Predictions of a model fitted to DFT for materials that may not exist:

Compound & Method & Remark & W_sep (unrelaxed) [J m⁻²] \\
\hline
a-ZrO2/Re3Ti interface & ML-r2SCAN meta-GGA & a learned potential made the glass & 3.59 \\